compound; symmetry; case; method; surface energy γ [J/m2]
Cs2Cu2NbS4; Pnnm; (010) surface; ML-r²SCAN; 0.22
monoclinic Rh2GaTe(10-2) surface; P21/c, monoclinic; -; ML-r²SCAN; 0.99
rhombohedral LiAl2NbO6(11-26) surface; R3, rhombohedral; -; ML-r²SCAN; 1.51
rhombohedral In2SbSe(01-15) surface; R-3m, rhombohedral; -; ML-RPBE; 0.16
hexagonal Hf6NiGaSb(0001) surface; P-6, hexagonal; -; ML-r2SCAN+rVV10; 2.14
tetragonal Al5B6(114) surface; I41/amd, tetragonal; -; ML-r²SCAN; 1.49
trigonal Li3Cr2F4(01-16) surface; P-3m1, trigonal; -; ML-r²SCAN; 0.44
cubic Pt6GaZn(211) surface; Fm-3m, cubic; -; ML-r²SCAN; 1.78